Estimated by a model fitted to DFT

Interstitial Al atoms in charge state 0 in SiGe (F-43m) (ordered zinc-blende) was studied in estimated r2SCAN, where its migration barrier equals 1.39 eV.
A complex of a Pt atom occupying a Si site and a Cu interstitial in 3C-SiC (F-43m) was studied in ML-estimated HSE06, where its binding energy for E_F pinned at mid-gap equals 1.15 eV.
Within ML-predicted HSE06, the nearest-neighbour pair of Mg on the Si sublattice and a single In atom replacing Si in β-Si3N4 is found to have a Fermi-level-dependent binding energy at the valence band's top of 0.86 eV.
Within surrogate r2SCAN, the P_N-V_N pair in charge state +3 in AlN (wurtzite) is found to have a migration barrier of 3.39 eV.
Li replacing an Al atom paired with W on the Al site in α-Al2O3 was studied in estimated HSE06 (remark: shallow levels aren't counted), where its ε(+1/0) referenced to the valence band edge equals 3.41 eV.
Within ML-HSE06, the Co interstitial in the first coordination shell of Cr at an interstitial site in diamond-cubic Ge (Fd-3m) is found to have a binding energy (Fermi level at the conduction band's bottom) of 0.47 eV.
Within surrogate HSE06, an interstitial H atom in the first coordination shell of a single Mo atom replacing Ga in ZB GaAs (remark: shallow levels aren't counted) is found to have a transition level above valence band (+2/+1) of 0.12 eV.
Within ML-estimated HSE06, substitutional Li on the Sn site and a vacancy on the Sn sublattice on neighbouring sites in tetragonal rutile SnO2 (remark: shallow levels aren't counted) is found to have a transition level above valence band (-1/-2) of 1.83 eV.